Estimated by a model fitted to DFT

1. Ni(001) on Ti-ended Ti3SiC2(0001) (312 MAX structure): ML-predicted r2SCAN+rVV10 (remark: this method has passed no lab check, and failed one on pairs that react) work of separation W$_{sep}$ 5.32 J/m²
2. P$\bar{3}$m1 Ti$_2$O(01$\bar{1}$1) with a Pm$\bar{3}$m TiRu(100) overlayer: ML-predicted r2SCAN+rVV10 work of separation W$_{sep}$ 4.32 J/m²
3. P6$_3$/mmc MnAs(10$\bar{1}$0) with an I4/mmm TiAl$_3$(001) overlayer: ML-predicted r2SCAN+rVV10 work of separation W$_{sep}$ 2.33 J/m²
4. Fddd BaAu$_2$P$_4$(001) with an Immm Nb$_3$B$_4$(001) overlayer: ML-predicted r2SCAN+rVV10 (remark: this method failed a lab check: work of separation) work of separation W$_{sep}$ 3.25 J/m²